Ra₃Ba₃As₂N₂ (P-1, #2) / ML-r2SCAN+rVV10 / volume 32.4 Å³/atom
Ta2Be3 (P-3m1) / ML-DFT (r2SCAN) / net magnetic moment 0.000 μB/atom